Estimated by a model fitted to DFT

Formula & Symmetry & Case & Functional & Result \\
\hline
diamond cubic Si & Fd-3m & first-neighbour pair formed by Cu occupying one Si site and Ni at an interstitial site & surrogate HSE06 & binding energy for Cu_Si(+1) + Ni_i(0) → Cu_Si–Ni_i(+1) 0.99 eV \\
zinc-blende BN & - & C on B's site next to F on N's site & estimated HSE06 & complex binding energy, C_B(0) + F_N(0) → C_B–F_N(0) 2.67 eV \\
monoclinic ZrO2 & P21/c & nearest-neighbor pair of an extra, interstitial Fe atom and W at a Zr site & ML-HSE06 & binding energy (positive if they attract) (W_Zr(+2) + Fe_i(+2) → W_Zr–Fe_i(+4)) -0.41 eV \\
rock-salt MgO & - & Be_Mg substitution paired with scandium replacing a magnesium atom & ML-predicted HSE06 & binding energy (positive if they attract) (between neutral defects) 0.66 eV \\
SiGe, ordered as zinc blende (the real alloy is random) & - & nearest-neighbor pair of Pt in place of one Si atom and a Pt_Si substitution & ML-HSE06 & complex binding energy for total charge 0 0.36 eV \\
monoclinic HfO2 & - & one Cu atom in an interstitial position in the first coordination shell of substitutional Be on the Hf site & ML-estimated HSE06 & pair binding energy (Be_Hf(-2) + Cu_i(+1) → Be_Hf–Cu_i(-1)) 1.85 eV \\
4H-SiC & P63mc & arsenic at a silicon site next to chlorine substituting for silicon & surrogate HSE06 & binding energy (positive if they attract) (As_Si(+1) + Cl_Si(-2) → As_Si–Cl_Si(-1)) 1.18 eV \\
α-quartz SiO2 & - & nearest-neighbour pair of As substituting for O and Al at a site normally held by Si & ML-predicted HSE06 & binding energy for E_F pinned at mid-gap 0.46 eV \\